Task: estimate the ML-r2SCAN with HSE06 band edges result for an As_Ge center in BeGeAs₂ [P2₁/c, monoclinic] (remark: further charges may be stable).
Answer: acceptor level (0/1−) above Ev 0.91 eV

Task: estimate the ML-r2SCAN with HSE06 band edges result for a Eu_Al center in aluminum nitride [P4₂/mnm, tetragonal] (remark: further charges may be stable).
Answer: acceptor level (0/1−) above Ev 3.57 eV